ML estimates for possibly hypothetical materials (not first-principles results).

Q: What does ML-DFT-r2SCAN give for tetragonal MoSF4(1 0 0) surface [P4/n, #85]?
A: The valence band maximum below the vacuum level is 8.00 eV.

Q: What does ML-r²SCAN+rVV10 give for orthorhombic AgCdGaS3(0 1 0) surface [C2221, #20]?
A: The valence band maximum below the vacuum level is 6.12 eV.

Task: estimate the ML-r²SCAN+rVV10 result for tetragonal MgCa2CdSe4(0 0 1) surface [I-42m, #121].
Answer: valence band maximum below the vacuum level 6.03 eV

Task: estimate the ML-r²SCAN+rVV10 result for rhombohedral K3Sc3HfS8(0001) surface [R-3m, #166].
Answer: valence band maximum below the vacuum level 2.03 eV

Task: estimate the ML-r²SCAN+U+rVV10 result for tetragonal MgReO4(1 0 0) surface [I-4, #82].
Answer: valence band maximum below the vacuum level 5.72 eV

Q: What does ML-r²SCAN+U give for orthorhombic CsKAgPO4(1 0 1) surface [Pnma, #62]?
A: The valence band maximum below the vacuum level is 4.14 eV.

Task: estimate the ML-r²SCAN+rVV10 result for orthorhombic Na4La2PuAlCr2S11(3 5 0) surface [Cmc21, #36].
Answer: valence band maximum below the vacuum level 4.13 eV

Task: estimate the ML-DFT-r2SCAN result for tetragonal SrMgO3(1 1 0) surface [P4mm, #99].
Answer: valence band maximum below the vacuum level 5.08 eV